Surrogate-model predictions

| Formula | Theory | Remark | Interface separation energy [J m⁻²] |
|---|---|---|---|
| Ag(001) on SrVO3(110) (cubic perovskite structure) | ML-r²SCAN+rVV10 | this method has passed no lab check, and failed one on pairs that react | 0.79 |